Learned estimates of DFT results for real and hypothetical materials (not calculations).

Q: What does ML-r2SCAN+rVV10 give for monoclinic GaNdTe$_2$ (P2$_1$/m)?
A: The isotropic average of the lattice thermal conductivity tensor at 300 K without isotopic disorder (phonon Boltzmann equation, r2SCAN meta-GGA) is 1.15 W m⁻¹ K⁻¹.

Q: What does ML-DFT (r2SCAN) give for rhombohedral GaNdPO (R-3m) (absolute temperature 300 K)?
A: The κ$_L$ (isotopically pure) is 13.2 W m⁻¹ K⁻¹.

Q: What does ML-DFT (r2SCAN) give for tetragonal Al$_2$SiTe (I-42d) (temperature: 300)?
A: The isotropic average of the lattice thermal conductivity tensor at 300 K without isotopic disorder (phonon Boltzmann equation, r2SCAN meta-GGA) is 17.6 W m⁻¹ K⁻¹.

Q: What does ML-DFT (r2SCAN) give for tetragonal SnMnAg$_2$Se$_4$ (I-42m) (absolute temperature 300 K)?
A: The κ$_L$ (isotopically pure) is 0.71 W m⁻¹ K⁻¹.

Task: estimate the ML-r2SCAN+U result for triclinic FeTi$_4$As$_6$O$_{24}$ (P-1) (absolute temperature 300 K).
Answer: κ$_L$ (isotopically pure) 2.18 W m⁻¹ K⁻¹

Task: estimate the ML-r2SCAN+rVV10 result for Lu2Sc2SnS8 (P21).
Answer: isotropic average of the lattice thermal conductivity tensor at 300 K without isotopic disorder (phonon Boltzmann equation, r2SCAN meta-GGA) 2.32 W m⁻¹ K⁻¹

Task: estimate the ML-DFT (r2SCAN) result for orthorhombic PtCa$_2$O$_4$ (Pbam) (absolute temperature 300 K).
Answer: κ$_L$ (isotopically pure) 17.0 W m⁻¹ K⁻¹

Task: estimate the ML-r2SCAN+rVV10 result for monoclinic CoCs$_4$Ge$_2$Te$_7$ (P2$_1$/c).
Answer: isotropic average of the lattice thermal conductivity tensor at 300 K without isotopic disorder (phonon Boltzmann equation, r2SCAN meta-GGA) 0.280 W m⁻¹ K⁻¹

Task: estimate the ML-r2SCAN+rVV10 result for triclinic VHgO$_3$ (P-1).
Answer: isotropic average of the lattice thermal conductivity tensor at 300 K without isotopic disorder (phonon Boltzmann equation, r2SCAN meta-GGA) 2.14 W m⁻¹ K⁻¹

Task: estimate the ML-DFT (r2SCAN) result for orthorhombic strontium tetraborate (Pmn2$_1$) (absolute temperature 300 K).
Answer: κ$_L$ (isotopically pure) 13.5 W m⁻¹ K⁻¹

Task: estimate the ML-DFT (r2SCAN) result for orthorhombic AlCoYLaO$_6$ (Cmcm) (absolute temperature 300 K).
Answer: κ$_L$ (isotopically pure) 7.4 W m⁻¹ K⁻¹

Q: What does ML-DFT (r2SCAN) give for rhombohedral ScYLi$_2$C$_2$ (R3m) (temperature: 300)?
A: The isotropic average of the lattice thermal conductivity tensor at 300 K without isotopic disorder (phonon Boltzmann equation, r2SCAN meta-GGA) is 13.6 W m⁻¹ K⁻¹.

Q: What does ML-DFT (r2SCAN) give for Ra2PbHfO6 (Fm-3m) (at 300 K)?
A: The κ$_L$ (isotopically pure) is 5.5 W m⁻¹ K⁻¹.

Q: What does ML-DFT (r2SCAN) give for CsHoO2 (I4) (at 300 K)?
A: The κ$_L$ (isotopically pure) is 2.79 W m⁻¹ K⁻¹.

Task: estimate the ML-DFT (r2SCAN) result for K2HfO3 (Cmcm) (at 300 K).
Answer: κ$_L$ (isotopically pure) 2.48 W m⁻¹ K⁻¹

Q: What does ML-DFT (r2SCAN) give for MgSe (P63mc)?
A: The isotropic average of the lattice thermal conductivity tensor at 300 K without isotopic disorder (phonon Boltzmann equation, r2SCAN meta-GGA) is 25.8 W m⁻¹ K⁻¹.